# Properties predicted by machine learning for real and hypothetical materials (not calculations)

We ran ML-r²SCAN+U and HSE06 on SrMnV₂PbO₁₀ [P1̄] and found that its ε(0) is 14.7.
We ran ML-r²SCAN and r²SCAN+rVV10 on ZrSr2F8 [C2/m] and found that its ε(0) is 7.7.
When Ga(SH)S [Pna2₁] is calculated with ML-r2SCAN, the ε(0) is 7.1.
When MgZnIn4Hf2N8 [Pc] is calculated with ML-r²SCANh, the ε(0) is 11.3.
When La₄Cl₃O₄F [Pm] is calculated with ML-r2SCAN, the ε(0) is 16.0.
We ran ML-r2SCAN on GdTa₃O₉ [P2₁/m] and found that its ε(0) is 37.2.
We ran ML-r2SCAN on GaSnO(BO₃) [Pnma] and found that its ε(0) is 12.0.
We ran ML-r²SCAN+U and HSE06 on MnMo(BO₃)₂ [R3̄] and found that its ε(0) is 10.3.
We ran ML-PBEsol+U on AlV₂AsO₆ [R3̄c] and found that its ε(0) is 28.2.
We ran ML-r2SCAN on BaSrSi₄O₁₀ [Pcca] and found that its ε(0) is 7.2.
We ran ML-PBEsol+U on Ce2Zr3MnCr2PbO18 [I41md] and found that its ε(0) is 42.1.
We ran ML-r²SCAN and r²SCAN+rVV10 on SrCa₃Mg₄Bi₄F₄ [P2₁/c] and found that its ε(0) is 17.1.